Estimates, from a fitted model

For each compound: ML-estimated coefficient of linear thermal expansion [10⁻⁶/K]; ML-estimated bulk modulus B [gigapascals]
Sr2CoSb2: 16.5 44
K2TiPIO8: 19.4 46
Mg2FeN5Ga2: 5.7 150
Mg0.97In0.03Ag0.95Sb: 21.1 53
Sr2Ca2As2O: 15.4 57
BeCu0.0095SbAu0.9405: 13.1 90
LiGe2GaO6: 6.8 110
Cu2PN3: 9.0 190
hexagonal TiHfInAl [P6_3/mmc]: 10.5 100
NbAlTeO6: 9.4 80
YbNaRuO4: 10.3 110
TePO4: 11.7 53
BaAs2O6: 9.0 90
Er3In2Pd3O11F5: 10.3 130
BaNdNiO4: 12.9 120
monoclinic In2Ni3N4 [P2_1/c]: 10.0 160
Na2CaO2: 20.6 72
Ir0.94P0.06: 6.7 350
MnAl2Ge2Se8: 8.7 37
LiIn5O8: 10.6 150
Bi3.79S2.71Se0.29: 15.3 45
Be2FeH6: 19.5 80
Rb1.24K0.76NiO2: 26.6 30
RbAgB2Ir2O8: 10.6 90
AlHfInC: 9.6 120
YbRhGe2: 12.7 110
BaLi2TiF8: 17.3 43
rhombohedral Sn3.99Fe0.01P2.65 [R-3m]: 15.5 53
Au0.01Ag0.99O2: 13.0 74
Nd3GdCd4O10: 10.4 130
orthorhombic Er0.83Ca0.17MnO3 [Pnma]: 9.1 180
Nb2Se5: 12.1 44